compound; space group; system; functional; remark; result
O6 Pt1 Sr2 Zr1; #14; La at the Sr position; an ML model of the study of a defect (r2SCAN, against HSE06's band edges, with one trapped carrier's self-interaction removed); further charges may be stable; formation energy of the defect with the Fermi level at mid-gap, under growth conditions that favour it 0.38 eV
B1 K1 Na2 O3; #59; Ru at the Na position, at the allowed chemical potentials that minimize its formation energy; ML-r2SCAN with HSE06 band edges; further charges may be stable; formation energy for EF in the middle of the band gap 2.47 eV
B4 Se7 Sn1; #7; interstitial B, at the allowed chemical potentials that minimize its formation energy; ML-r2SCAN+rVV10 with HSE06 band edges; further charges may be stable; formation energy for EF in the middle of the band gap 3.03 eV
Ge3SiO8; I-42m; O vacancy, in the growth that favours it most; ML-r2SCAN with HSE06 band edges; further charges may be stable; formation energy for EF in the middle of the band gap 0.86 eV
As2 Rh1; #14; Sn at the As position, at the allowed chemical potentials that minimize its formation energy; ML-r2SCAN with HSE06 band edges; further charges may be stable; formation energy for EF in the middle of the band gap 0.56 eV
Hf3 O8 Ti1; #2; Nb at the Hf position, at the allowed chemical potentials that minimize its formation energy; ML-r2SCAN with HSE06 band edges; further charges may be stable; formation energy for EF in the middle of the band gap -0.26 eV
Ba2MgZr6O6N6; R-3; interstitial P, in the growth that favours it most; ML-r2SCAN with HSE06 band edges; further charges may be stable; formation energy for EF in the middle of the band gap 2.99 eV
In1 P1 S4; #82; Zn at the In position, at the allowed chemical potentials that minimize its formation energy; ML-r2SCAN with HSE06 band edges; further charges may be stable; formation energy for EF in the middle of the band gap 0.12 eV